# Approximate values from a learned model for real and hypothetical materials (not first-principles results)

Compound & Symmetry & Case & Functional & Remark & Result \\
\hline
Co(100) (Fm-3m) on top of LaLuO3(001) (Pnma) & - & - & ML-r²SCAN+rVV10 with HSE06 band edges & this method failed a lab check & electron barrier 2.99 eV \\
LuZr on a-Al2O3 & - & - & ML-r²SCAN & a learned potential made the glass & unrelaxed work of separation 3.88 J/m² \\
O7 P2 Ti1 & P2_1/c & - & ML-r²SCAN & - & shear modulus 45.4 GPa \\
C2 Fr2 K1 O6 & I4/mmm & - & ML-r²SCAN & - & bulk modulus 26.7 GPa \\
C1 Gd3 Hg1 & Pm-3m & (111)-oriented surface & ML-r²SCAN & - & work function 3.26 eV \\
amorphous Fe76Ti12C12 & - & - & ML-r²SCAN & a learned potential made the glass & density 7.07 g/cm³ \\
S in Ta at 500 K & - & - & ML-r²SCAN & - & free energy of segregation to grain boundaries -2.33 eV \\
Mn2 S4 Y1 & P-1 & - & ML-r²SCAN & - & formation energy -1.44 eV per atom \\
amorphous Zr14.8Sc14Al9.1O57.7N4.3 & - & - & ML-r²SCAN & a learned potential made the glass & static dielectric constant 19.7 \\
Bi1 Rh4 Sn1 & Pmn2_1 & V_Rh^{0} defect, Rh-rich conditions & ML-r²SCAN & - & formation energy 0.10 eV \\
Ag1 As1 Cr4 S8 & F-43m & diffusion of interstitial silver, path: the easiest & ML-r²SCAN on a learned potential's paths & - & migration barrier 0.17 eV \\
amorphous gallium-silicon-arsenic-tellurium (4 at.% Ga, 5 at.% Si, 60 at.% As and 31 at.% Te) & - & - & ML-r²SCAN+D3 & a learned potential made the glass & formation energy 0.07 eV/atom \\
Ca2ScTi2Ru2Pt2 & I4/mmm & - & ML-r²SCAN & - & predicted band gap 0.00 eV \\
Al1 Ir2 Mn3 Ni6 Rh5 & Immm & - & ML-r²SCAN & - & formation energy -0.24 eV per atom \\
amorphous Ge15.1Sn9.8Ga8.8Al1.4O65 & - & - & ML-r²SCAN+rVV10 & a learned potential made the glass & density 5.11 g/cm³ \\
Ce5 Li1 Se6 Te2 & F-43m & at T = 300 K & ML-r²SCAN+rVV10 & - & isotopically pure lattice thermal conductivity 1.91 W/(m K) \\
ZnO(10-10)–Ni2In interface & - & - & ML-r²SCAN with HSE06 band edges & this method failed a lab check & electron barrier 0.07 eV \\
amorphous antimony-phosphorus-selenium-sulfur (30 at.% Sb, 47 at.% P, 5 at.% Se and 18 at.% S) & - & - & ML-r²SCAN & a learned potential made the glass & static dielectric constant 23.9 \\
Pna21 ZnGeN2(010) on R-3m Al4C3(0001) & - & - & ML-r²SCAN+rVV10 with HSE06 band edges & - & valence offset (film less substrate) -1.07 eV \\
amorphous Si27.8Y10.3O43.3N18.6 & - & - & ML-r²SCAN+rVV10 & a learned potential made the glass & density 3.42 g/cm³ \\
In3 O5 & P2_1/c & V_O defect & ML-PBE0 & further charges may be stable & transition level above valence band (+1/0) 2.25 eV \\
H1 Nb1 & P4/nmm & - & ML-r²SCAN & - & resistivity at 300 K 14.6 μΩ cm \\
CuSeO3·2H2O & P2_1/c & at T = 300 K & ML-r²SCAN+U & - & isotopically pure lattice thermal conductivity 2.23 W/(m K) \\
WN(0001) (P-6m2)/PbCl2(100) (Pnma) & - & - & ML-r²SCAN+rVV10 & this method failed a lab check & work of separation 1.56 J/m² \\